formula; method; Φ_Bn [eV]
BaWO4(101) (scheelite type)–Ir(111) interface; ML-r²SCAN+rVV10 with HSE06 band edges; 3.18